Estimated by a model fitted to DFT

- Al3Sc(111) on SnO2-ended BaSnO3(001) (cubic perovskite structure): ML-estimated r2SCAN+rVV10 (remark: this method failed a lab check: a work of adhesion's change between two substrates) interfacial cleavage energy 2.2 J/m^2
- Fe(110) on Sr-ended SrMoO3(001) (cubic perovskite structure): ML-estimated r2SCAN+rVV10 (remark: this method has passed no lab check, and failed one on pairs that react) interfacial cleavage energy 1.4 J/m^2
- HgIn(01-12) on an AlN(11-20) substrate: ML-estimated r2SCAN+rVV10 (remark: this method failed a lab check: work of separation) work of separation (WoS) 0.9 J/m^2
- Ni₃P(101) on an YTaO₄(010) substrate: ML-estimated r2SCAN+rVV10 (remark: this method failed a lab check: work of separation) work of separation (WoS) 0.9 J/m^2
- P213 PtAl(100) on I-42d SiO2(001): ML-estimated r2SCAN+rVV10 (remark: this method failed a lab check: work of separation) work of separation (WoS) 2.4 J/m^2
- ZnCN₂(110) on a BiO₂(111) substrate: ML-estimated r2SCAN+rVV10 work of separation (WoS) 0.7 J/m^2
- Ag(110) on a PbClF(001) substrate: ML-estimated r2SCAN+rVV10 (remark: this method failed a lab check: work of separation) work of separation (WoS) 0.4 J/m^2
- Sr(111) coating on molybdenum disilicide-structured WSi₂(101): ML-estimated r2SCAN+rVV10 (remark: this method has passed no lab check, and failed one on pairs that react) interfacial cleavage energy 2.2 J/m^2